Machine-learning estimates, not calculations

## W(111) (Im-3m) on top of ScAl3(111) (Pm-3m)
ML-estimated r2SCAN+rVV10 results
separation work: 3.73 J/m²

## VRh3(111) (Pm-3m) on top of Ti6O(10-10) (P-31c)
ML-estimated r2SCAN+rVV10 results
separation work: 4.79 J/m²